Estimates for ideal, clean interfaces

SmRh(110) on top of NbAu$_{2}$(10$\bar{1}$1) was studied in ML-estimated r2SCAN+rVV10, where its work of interfacial separation equals 3.11 J/m2. P63/mmc MoS2(0001) on Fm-3m Cs2SnCl6(111) was studied in ML-estimated r2SCAN+rVV10, where its work of interfacial separation equals 0.25 J/m2. Within ML-estimated r2SCAN+rVV10, Al(001)/NbSi$_{2}$(11$\bar{2}$1) (remark: this method has passed no lab check, and failed one on pairs that react) is found to have a work of separation (WoS) of 2.58 J/m2. Within ML-estimated r2SCAN+rVV10, Pd$_{2}$Ge(10$\bar{1}$0) on top of Ti$_{5}$Si$_{4}$(001) is found to have a work of interfacial separation of 3.9 J/m2. Within ML-estimated r2SCAN+rVV10, Na$_{2}$PtO$_{2}$(010) on top of MgF$_{2}$(110) is found to have a work of interfacial separation of 0.67 J/m2. Within ML-estimated r2SCAN+rVV10, PbZrO$_{3}$(100) on top of Cu$_{3}$TaTe$_{4}$(110) is found to have a work of interfacial separation of 0.53 J/m2. Fm-3m LaS(100) on Fm-3m Mg2Sn(111) was studied in ML-estimated r2SCAN+rVV10 (remark: this method failed a lab check: work of separation), where its work of interfacial separation equals 1.03 J/m2. Within ML-estimated r2SCAN+rVV10, Fe(110) on top of ZnGeAs$_{2}$(110) (remark: this method failed a lab check: work of separation) is found to have a work of interfacial separation of 2.55 J/m2. VFeSb(100) on top of tetragonal PbTiO$_{3}$(100) was studied in ML-estimated r2SCAN+rVV10, where its work of interfacial separation equals 1.65 J/m2. Within ML-estimated r2SCAN+rVV10, ZrGe$_{2}$(010) on top of MnPt(110) is found to have a work of interfacial separation of 3.74 J/m2. Within ML-estimated r2SCAN+rVV10, Sr$_{2}$NI(0001) on top of BaS$_{3}$(101) is found to have a work of interfacial separation of 0.31 J/m2. Fd-3m ZnCr2O4(110) on Fm-3m PbF2(110) was studied in ML-estimated r2SCAN+rVV10, where its work of interfacial separation equals 1.13 J/m2.